{"compound": "Li5Cu2H10Ir", "space_group": "Cmcm", "system": "at 300 kelvin", "method": "ML-DFT (r2SCAN)", "median lifetime of heat-carrying phonons [ps]": 5.3}
{"compound": "Bi2TeS6", "space_group": "C2/m", "system": "at 300 kelvin", "method": "ML-r²SCAN+rVV10", "median lifetime of heat-carrying phonons [ps]": 10.8}
{"compound": "Ag2ZnSiTeSe3", "space_group": "P6_4", "system": "at 300 kelvin", "method": "ML-DFT (r2SCAN)", "median lifetime of heat-carrying phonons [ps]": 5.3}
{"compound": "YN", "space_group": "Fm-3m", "system": "at 300 kelvin", "method": "ML-DFT (r2SCAN)", "median lifetime of heat-carrying phonons [ps]": 9.2}
{"compound": "AgAlTe2", "space_group": "I4/mcm", "system": "at 300 K", "method": "ML-DFT (r2SCAN)", "median lifetime of heat-carrying phonons [ps]": 6.5}
{"compound": "CrAg2O4", "space_group": "I41/a", "system": "at 300 K", "method": "ML-DFT (r2SCAN)", "median lifetime of heat-carrying phonons [ps]": 2.45}
{"compound": "KNaReH9", "space_group": "Pnma", "system": "at 300 kelvin", "method": "ML-DFT (r2SCAN)", "median lifetime of heat-carrying phonons [ps]": 8.5}
{"compound": "Li5NBr2", "space_group": "R-3m", "system": "at 300 K", "method": "ML-DFT (r2SCAN)", "median lifetime of heat-carrying phonons [ps]": 3.72}
{"compound": "Ca7La3As3W6O38", "space_group": "Cc", "system": "at 300 kelvin", "method": "ML-DFT (r2SCAN)", "median lifetime of heat-carrying phonons [ps]": 6.8}
{"compound": "BaGd2CuO5", "space_group": "Cm", "system": "at 300 K", "method": "ML-DFT (r2SCAN)", "median lifetime of heat-carrying phonons [ps]": 8.5}
{"compound": "CsTmSbMoO7", "space_group": "P-1", "system": "at 300 kelvin", "method": "ML-r²SCAN+rVV10", "median lifetime of heat-carrying phonons [ps]": 5.7}
{"compound": "K2UO2Br4", "space_group": "P2_1/c", "system": "at 300 kelvin", "method": "ML-r²SCAN+rVV10", "median lifetime of heat-carrying phonons [ps]": 3.72}
{"compound": "BaSi3S6", "space_group": "P2_1/m", "system": "at 300 kelvin", "method": "ML-r²SCAN+rVV10", "median lifetime of heat-carrying phonons [ps]": 9.2}
{"compound": "CeSi3O8", "space_group": "P1", "system": "at 300 kelvin", "method": "ML-DFT (r2SCAN)", "median lifetime of heat-carrying phonons [ps]": 3.73}
{"compound": "InAsSe", "space_group": "Pnma", "system": "at 300 kelvin", "method": "ML-r²SCAN+rVV10", "median lifetime of heat-carrying phonons [ps]": 25.7}
{"compound": "PdSe2", "space_group": "Pbca", "system": "at 300 K", "method": "ML-r²SCAN+rVV10", "median lifetime of heat-carrying phonons [ps]": 21.5}
{"compound": "Ca10Mg4Sn3Te5S12", "space_group": "P-1", "system": "at 300 kelvin", "method": "ML-r²SCAN+rVV10", "median lifetime of heat-carrying phonons [ps]": 9.1}
{"compound": "MgIn2SnAs4", "space_group": "I-42m", "system": "at 300 kelvin", "method": "ML-r²SCAN+rVV10", "median lifetime of heat-carrying phonons [ps]": 116}
{"compound": "Bi2CF2", "space_group": "P-3m1", "system": "at 300 kelvin", "method": "ML-DFT (r2SCAN)", "median lifetime of heat-carrying phonons [ps]": 4.3}
{"compound": "Rb3Lu2Br9", "space_group": "R-3c", "system": "at 300 kelvin", "method": "ML-r²SCAN+rVV10", "median lifetime of heat-carrying phonons [ps]": 2.93}
{"compound": "Mn2ZnSi4Pd2O15", "space_group": "Cm", "system": "at 300 kelvin", "method": "ML-r²SCAN+U", "median lifetime of heat-carrying phonons [ps]": 7.7}
{"compound": "Sr2(SO4)Cl2", "space_group": "C2/c", "system": "at 300 kelvin", "method": "ML-DFT (r2SCAN)", "median lifetime of heat-carrying phonons [ps]": 2.73}
{"compound": "Mg3Cd2Cu2GeSe2S6", "space_group": "Cmcm", "system": "at 300 kelvin", "method": "ML-DFT (r2SCAN)", "median lifetime of heat-carrying phonons [ps]": 21.5}
{"compound": "Ca2Ag3TaO6", "space_group": "C2/m", "system": "at 300 kelvin", "method": "ML-DFT (r2SCAN)", "median lifetime of heat-carrying phonons [ps]": 14.8}
{"compound": "NaInW2O8", "space_group": "C2/c", "system": "at 300 kelvin", "method": "ML-DFT (r2SCAN)", "median lifetime of heat-carrying phonons [ps]": 8.5}
{"compound": "MnSr2F6", "space_group": "P-1", "system": "at 300 K", "method": "ML-r²SCAN+U", "median lifetime of heat-carrying phonons [ps]": 3.94}
{"compound": "Y2NI3", "space_group": "C2/m", "system": "at 300 kelvin", "method": "ML-DFT (r2SCAN)", "median lifetime of heat-carrying phonons [ps]": 14.9}
{"compound": "Ti2V2Ga4Fe5O19", "space_group": "P-1", "system": "at 300 K", "method": "ML-r²SCAN+U", "median lifetime of heat-carrying phonons [ps]": 15.2}
{"compound": "SrGaMgSbGe", "space_group": "P2_1", "system": "at 300 kelvin", "method": "ML-r²SCAN+rVV10", "median lifetime of heat-carrying phonons [ps]": 13.1}
{"compound": "SrVZn4O4F7", "space_group": "P-4", "system": "at 300 kelvin", "method": "ML-DFT (r2SCAN)", "median lifetime of heat-carrying phonons [ps]": 2.42}
{"compound": "La2SiGeO7", "space_group": "P1", "system": "at 300 kelvin", "method": "ML-DFT (r2SCAN)", "median lifetime of heat-carrying phonons [ps]": 7.2}